ML estimates for real and hypothetical materials (not calculations):

Formula & Symmetry & Case & Theory & Work function Φ [eV] \\
\hline
Y2Ru6P5 & I4/mmm & (105) surface & ML-r²SCAN & 4.1 \\
intermetallic GaAl$_5$ (0001) & P6/mmm & - & ML-r²SCAN & 4.2 \\
CeIr2 & Fd-3m & (211) surface & ML-GGA-PBEsol & 3.8 \\
lithium manganese hydride (LiMn$_2$H$_4$) & P4mm & (102) facet & ML-r²SCAN & 3.7 \\